Estimated by a model fitted to DFT

{"formula": "4H-SiC", "case": "O(C)–F(C) center", "xc": "estimated HSE06 hybrid DFT", "binding energy (positive if they attract) (F_C(+1) + O_C(+1) → F_C–O_C(+2)) [eV]": 0.57}
{"formula": "sphalerite-type CdTe", "case": "Y(Cd)–Sr(Cd) center", "xc": "ML-predicted HSE06 hybrid DFT", "binding energy (positive if they attract) (Fermi level at mid-gap) [eV]": 0}